Machine-learning estimates.

CsPb2NpCl8 [P2/m, no. 10] was studied in ML-r²SCAN+rVV10 shifted to the HSE06 gap, where its refractive index at 589 nm equals 1.9.

C26H34B2O4S4 [P-1, no. 2] was studied in ML-r²SCAN+rVV10 shifted to the HSE06 gap, where its refractive index at 589 nm equals 1.9.

Within ML-r²SCAN+U shifted to the HSE06 gap, RbMoO(PO4)Cl [P4/nmm, no. 129] is found to have a refractive index at 589 nm of 1.8.

Sr2(PO4)Br [P21/c, no. 14] was studied in ML-r²SCAN shifted to the HSE06 gap, where its refractive index at 589 nm equals 1.7.

Within ML-r²SCAN+rVV10 shifted to the HSE06 gap, Mg3MnSe4 [Pmn21, no. 31] is found to have a refractive index at 589 nm of 2.2.

BaCs2TiF8 [P2/m] was studied in ML-r²SCAN+U shifted to the HSE06 gap, where its refractive index at 589 nm equals 1.5.

Within ML-r²SCAN+rVV10 shifted to the HSE06 gap, Pt3Se2S4Cl18 [P-4m2, no. 115] is found to have a refractive index at 589 nm of 2.3.

BaCaMgAs2 [P21, no. 4] was studied in ML-r²SCAN+rVV10 shifted to the HSE06 gap, where its refractive index at 589 nm equals 3.4.